Machine-learning estimates, not calculations

Na(100) on top of ZnSnP$_{2}$(110) | ML-r2SCAN+rVV10 (remark: this method failed a lab check: work of separation) | work of separation (WoS): 1.3 J/m^2
ZnSiN$_{2}$(100) on top of CaZn$_{2}$As$_{2}$(10-11) | ML-r2SCAN+rVV10 | work of separation (WoS): 1.1 J/m^2
P21212 Pd7Se4(110) on Pm-3m ScPt(110) | ML-r2SCAN+rVV10 | work of separation (WoS): 2.6 J/m^2
Pnma Pt2Ge3(100) on R-3m LiRhO2(0001) | ML-r2SCAN+rVV10 (remark: this method failed a lab check: work of separation) | work of separation (WoS): 0.8 J/m^2
R-3m LaCuO2(01-12) on Pmn21 Cu2CdGeS4(010) | ML-r2SCAN+rVV10 | work of separation (WoS): 0.7 J/m^2
body-centered cubic W(100) on top of PbSe(111) | ML-r2SCAN+rVV10 (remark: this method failed a lab check: work of separation) | work of separation (WoS): 2.7 J/m^2
CaS(100) on top of LaCuOSe(102) | ML-r2SCAN+rVV10 | work of separation (WoS): 1 J/m^2
Cu(001)/N-terminated Ti$_{3}$AlN(001) (antiperovskite type) stack | ML-r2SCAN+rVV10 (remark: this method has passed no lab check, and failed one on pairs that react) | interfacial cleavage energy: 2.6 J/m^2
Be(0001) on top of ZrH$_{2}$(101) | ML-r2SCAN+rVV10 | work of separation (WoS): 2.7 J/m^2
I4/mcm CoSn2(101) on Pm-3m NdCd(110) | ML-r2SCAN+rVV10 | work of separation (WoS): 1.9 J/m^2
SrHg(111) on top of ZrSi$_{2}$(010) | ML-r2SCAN+rVV10 | work of separation (WoS): 1.8 J/m^2
Fe$_{3}$C(010) on top of TbHg(111) | ML-r2SCAN+rVV10 | work of separation (WoS): 3.2 J/m^2
Co$_{2}$MnSi(211) on top of Al(100) | ML-r2SCAN+rVV10 | work of separation (WoS): 3.5 J/m^2
PrMg(100) on top of Zn$_{2}$SnO$_{4}$(001) [spinel (100)] | ML-r2SCAN+rVV10 (remark: this method failed a lab check: work of separation) | work of separation (WoS): 3 J/m^2
cubic ZnS(100) on top of GaP(100) | ML-r2SCAN+rVV10 | work of separation (WoS): 2.5 J/m^2
La(111)/AlF$_{3}$(11−20) (rhombohedral trifluoride type) stack | ML-r2SCAN+rVV10 (remark: this method failed a lab check: a work of adhesion's change between two substrates) | interfacial cleavage energy: 0.8 J/m^2
Pt(110) on top of InP(110) | ML-r2SCAN+rVV10 (remark: this method failed a lab check: work of separation) | work of separation (WoS): 3.2 J/m^2
CeO$_{2}$(110) on top of AlNbO$_{4}$(20-1) | ML-r2SCAN+rVV10 | work of separation (WoS): 0.6 J/m^2
Y$_{2}$MoO$_{6}$(010) on top of Sr$_{2}$B$_{2}$O$_{5}$(001) | ML-r2SCAN+rVV10 | work of separation (WoS): 1.1 J/m^2
Mo$_{3}$Si(111) on top of Ru(10-10) | ML-r2SCAN+rVV10 | work of separation (WoS): 5.1 J/m^2
Sr(111) on NaF(110) (rock salt structure) | ML-r2SCAN+rVV10 (remark: this method failed a lab check: a work of adhesion's change between two substrates) | interfacial cleavage energy: 0.6 J/m^2
TiN(001) on NbO(110) (niobium monoxide structure) | ML-r2SCAN+rVV10 (remark: this method has passed no lab check, and failed one on pairs that react) | interfacial cleavage energy: 2.4 J/m^2
Cmcm ScSi(010) on C2/m Sc2Si2O7(110) | ML-r2SCAN+rVV10 (remark: this method failed a lab check: work of separation) | work of separation (WoS): 1.2 J/m^2
MnPt(110) on top of CuAlTe$_{2}$(001) | ML-r2SCAN+rVV10 (remark: this method failed a lab check: work of separation) | work of separation (WoS): 1.8 J/m^2